Machine-learning estimates, not calculations

ML-DFT-HSE06 predicts that P$_\text{Cu}$-F$_\text{O}$ in cubic cuprous oxide (Cu$_2$O) in Pn-3m, cubic has a complex binding energy (positive if bound) for E$_F$ at the VBM of -0.07 eV.
estimated DFT-HSE06 predicts that F on O's site next to P on O's site in tetragonal SrTiO3 in I4/mcm has a complex binding energy (positive if bound) for F$_\text{O}$ (q = +1) + P$_\text{O}$ (q = +1) → (F$_\text{O}$–P$_\text{O}$) (q = +2) of 0.05 eV.
ML-estimated DFT-r2SCAN gives iron interstitial migration in polar orthorhombic hafnium oxide in Pca2$_1$, orthorhombic (q = +3) a migration barrier of 2.94 eV.
estimated DFT-HSE06 gives Mn$_\text{i}$-Cu$_\text{i}$ in 2H-tungsten diselenide a complex binding energy (positive if bound) for E$_F$ at the CBM of 0.62 eV.